Properties predicted by machine learning for materials that may not exist:

crystal, space group, system, theory, remark, result
orthorhombic Ca2AsO3N, "Pnma, #62", -, ML-r2SCAN, -, predicted band gap 3.66 eV
monoclinic KBa3GaP2Te2, "P2_1/c, #14", "neutral V_Te, Te-rich", ML-r²SCAN+rVV10, -, formation energy 4.23 eV
amorphous 74.2SiO2-13.8P2O5-10.1Y2O3-1.9Nb2O5 (mol%), -, -, ML-r²SCAN+rVV10, a learned potential made the glass, volumetric mass density 2.82 g/cm^3
NaMnAlO4, Pmmn, -, ML-r2SCAN, -, static dielectric constant ε_0 9.5
cubic Sr2Si (distrontium silicide), "Fm-3m, #225", (111)-oriented surface, ML-r2SCAN, -, E_vac − E_VBM 2.42 eV
rhombohedral Bi (bismuth), "R-3m, #166", Zr as a dilute alloying solute, ML-r²SCAN+rVV10, -, solution enthalpy referenced to the pure solute element 0.82 eV
tetragonal CeRh2Sr2, "P4/mmm, #123", -, ML-r2SCAN, -, predicted band gap 0.00 eV
NbCu2Te3S, Cmmm, -, ML-r²SCAN+rVV10, -, predicted band gap 0.00 eV
a-As40Sb13Te47, -, -, ML-r²SCAN+D3, a learned potential made the glass, formation energy E_f 0.10 eV/atom
Rb2Sr3Cu2As2S10, P2, -, ML-r²SCAN+rVV10, -, predicted band gap 1.43 eV
amorphous 56SiO2-19CaO-15ZrO2-10ZnO (mol%), -, -, ML-r²SCAN with HSE06's shift, a learned potential made the glass; this method failed a lab check, predicted E_g (Tauc) 5.85 eV
single-layer MoSSe (S side down) contacted by TiC(100), -, -, ML-r²SCAN+rVV10 with HSE06 band edges, this method failed a lab check, Schottky barrier to the conduction band 0.35 eV
monoclinic Ba24Sr11AlO36, "Pm, #6", -, ML-PBEsol+U, -, static dielectric constant ε_0 25.6
amorphous As18Se48S34, -, -, ML-r²SCAN+rVV10, a learned potential made the glass, modulus of elasticity 11.8 GPa
orthorhombic LaCoGe2, "Cmcm, #63", "neutral V_Co, Co-rich", ML-r2SCAN, -, formation energy 0.47 eV
cubic RbF(100)/orthorhombic Rb2Se3(010) interface, -, -, ML-r²SCAN+rVV10 with HSE06 band edges, -, VBO (RbF relative to Rb2Se3) -3.83 eV